Formula  Functional  Remark  Result
F-43m CdTe(110) on Fm-3m ZrO2(110), fit 4  ML-r2SCAN+rVV10 with HSE06 band edges  -  ΔE_v (CdTe relative to ZrO2) 2.3 eV
F-43m indium phosphide (110) on a P42/mbc selenium dioxide (100) substrate  ML-r2SCAN+rVV10 with HSE06 band edges  -  ΔE_v (InP relative to SeO2) 2.8 eV
Pnma gadolinium aluminate (001) on a Fd-3m zinc thioaluminate (110) substrate, fit 2  ML-r2SCAN+rVV10 with HSE06 band edges  4f levels left out  ΔE_v (GdAlO3 relative to ZnAl2S4) -1.3 eV
R-3m RbErO2(0001) on a Fd-3m silicon(110) substrate, fit 2  ML-r2SCAN+rVV10 with HSE06 band edges  4f levels left out  ΔE_v (RbErO2 relative to Si) -0.3 eV
Fddd BaAu2P4(001) on a F-43m silicon carbide (100) substrate  ML-r2SCAN+rVV10 with HSE06 band edges  -  ΔE_v (BaAu2P4 relative to SiC) 1.4 eV
F-43m indium arsenide (110) on a Fm-3m hafnium oxide (111) substrate  ML-r2SCAN+rVV10 with HSE06 band edges  -  ΔE_v (InAs relative to HfO2) 2.9 eV
R3m barium titanate (11-20) on a Pnnm iron diselenide (001) substrate  ML-r2SCAN+rVV10 with HSE06 band edges  -  ΔE_v (BaTiO3 relative to FeSe2) -2.6 eV
P-3m1 SrMg2As2(0001) on a F-43m aluminum antimonide (110) substrate  ML-r2SCAN+rVV10 with HSE06 band edges  -  ΔE_v (SrMg2As2 relative to AlSb) -0.3 eV
P3121 germanium dioxide (10-10) on a P63/mmc manganese telluride (10-10) substrate  ML-r2SCAN+rVV10 with HSE06 band edges  -  ΔE_v (GeO2 relative to MnTe) -4.0 eV
Fd-3m La2Hf2O7(110) on F-43m LuNiSb(110)  ML-r2SCAN+rVV10 with HSE06 band edges  -  ΔE_v (La2Hf2O7 relative to LuNiSb) -4.1 eV
Cmcm Ta3N5(110) on F-43m AlP(110)  ML-r2SCAN+rVV10 with HSE06 band edges  -  ΔE_v (Ta3N5 relative to AlP) -0.8 eV
Fm-3m rubidium hydride (100) on an I-4 CZTS(001) substrate, fit 2  ML-r2SCAN+rVV10 with HSE06 band edges  -  ΔE_v (RbH relative to Cu2ZnSnS4) -1.0 eV
Cmc21 HfGeTe4(010) on Pbcn AlTaO4(010)  ML-r2SCAN+rVV10 with HSE06 band edges  -  ΔE_v (HfGeTe4 relative to AlTaO4) 2.7 eV
Pnma SrCaGe(100) on F-43m ScAuSn(100)  ML-r2SCAN+rVV10 with HSE06 band edges  -  ΔE_v (SrCaGe relative to ScAuSn) -0.5 eV
P-4m2 AlInP2(100) [zincblende (110)] on a Fd-3m silicon(111) substrate, fit 2  ML-r2SCAN+rVV10 with HSE06 band edges  -  ΔE_v (AlInP2 relative to Si) -0.7 eV
P42/mnm tin dioxide (101) on a Pca21 hafnium oxide (210) substrate  ML-r2SCAN+rVV10 with HSE06 band edges  -  ΔE_v (SnO2 relative to HfO2) -0.1 eV
Pnma strontium indate (001) on an I-42d copper gallium diselenide (110) substrate, fit 2  ML-r2SCAN+rVV10 with HSE06 band edges  -  ΔE_v (SrIn2O4 relative to CuGaSe2) -2.4 eV
I41/amd zirconium silicate (100) on a Pmn21 silver thiophosphate (100) substrate  ML-r2SCAN+rVV10 with HSE06 band edges  -  ΔE_v (ZrSiO4 relative to Ag3PS4) -2.6 eV
P4/nmm BaZrN2(001) on a P42/nmc zirconia(100) substrate  ML-r2SCAN+rVV10 with HSE06 band edges  -  ΔE_v (BaZrN2 relative to ZrO2) 2.2 eV
I-42d silver gallium telluride (101) on a P-3m1 CaMg2Bi2(0001) substrate  ML-r2SCAN+rVV10 with HSE06 band edges  -  ΔE_v (AgGaTe2 relative to CaMg2Bi2) -1.1 eV
Fm-3m LaN(100) on Pnnm RuP2(101)  ML-r2SCAN+rVV10 with HSE06 band edges  -  ΔE_v (LaN relative to RuP2) -0.4 eV
I4/mmm Bi2O2Se(101) on Pnma SrGd2O4(001)  ML-r2SCAN+rVV10 with HSE06 band edges  4f levels left out  ΔE_v (Bi2O2Se relative to SrGd2O4) 1.4 eV
Fm-3m CaF2(110) on P-3m1 La2O2Se(01-11)  ML-r2SCAN+rVV10 with HSE06 band edges  -  ΔE_v (CaF2 relative to La2O2Se) -4.7 eV
Fd-3m gadolinium titanate (100) on a R3m molybdenum disulfide (0001) substrate  ML-r2SCAN+rVV10 with HSE06 band edges  4f levels left out  ΔE_v (Gd2Ti2O7 relative to MoS2) -1.3 eV